Surrogate-model predictions

silicon (Si), Co–Cr complex (Coᵢ–Crᵢ)
functional: estimated HSE06 hybrid DFT
remark: shallow levels aren't counted
E(+1/0) - E_VBM: 1.14 eV

HfO2 (Pca21), As on O's site next to interstitial Fe
functional: ML-HSE06 hybrid DFT
remark: shallow levels aren't counted
E(+1/0) - E_VBM: 3.24 eV

aluminum nitride (AlN), Sc–Ta complex (Sc(Al)–Ta(Al))
functional: ML-estimated HSE06 hybrid DFT
remark: shallow levels aren't counted
E(+1/0) - E_VBM: 4.23 eV